Estimates for ideal, clean interfaces

## C15 NdMg2(100)/cubic Fe3O4(100) junction
ML-r²SCAN+rVV10 results
work of separation: 3.1 J m-2